Estimated by a model fitted to DFT

Within surrogate HSE06, a complex of copper substituting for silicon and an extra, interstitial fluorine atom in 4H-SiC in P63mc is found to have a stabilization energy of the pair in Cu_Si(-1) + F_i(-1) → Cu_Si–F_i(-2) of 0.77 eV.
Tungsten replacing a hafnium atom paired with zirconium at a hafnium site in polar orthorhombic HfO2 was studied in estimated HSE06, where its binding energy of the complex formed via W_Hf(-1) + Zr_Hf(0) → W_Hf–Zr_Hf(-1) equals 0.02 eV.